ML estimates for known or invented materials (not first-principles results)

* single-layer Bi2Te3 contacted by In (001): ML-r2SCAN+rVV10 with HSE06 band edges (remark: this method failed a lab check) Schottky barrier to the conduction band -0.75 eV
* monolayer α-In2Se3 (octahedral In down) on HfN(100): ML-r2SCAN+rVV10 with HSE06 band edges (remark: this method failed a lab check) Schottky barrier to the conduction band -0.43 eV
* single-layer α-In2Se3 (octahedral In down) contacted by TiTe2: ML-r2SCAN+rVV10 with HSE06 band edges (remark: this method failed a lab check) Schottky barrier to the conduction band -0.12 eV
* monolayer HfSe2 on MoSi2(110): ML-r2SCAN+rVV10 with HSE06 band edges (remark: this method failed a lab check) Schottky barrier to the conduction band 0.22 eV
* single-layer BiOCl contacted by CoSi2 (111): ML-r2SCAN+rVV10 with HSE06 band edges (remark: this method failed a lab check) Schottky barrier to the conduction band 0.24 eV
* monolayer α-In2Se3 (tetrahedral In down) on VS2: ML-r2SCAN+rVV10 with HSE06 band edges (remark: this method failed a lab check) Schottky barrier to the conduction band 1.28 eV
* monolayer GaS on V(110): ML-r2SCAN+rVV10 with HSE06 band edges (remark: this method failed a lab check) Schottky barrier to the conduction band 1.46 eV
* single-layer ZrNCl contacted by NiSi2 (110): ML-r2SCAN+rVV10 with HSE06 band edges (remark: this method failed a lab check) Schottky barrier to the conduction band 0.27 eV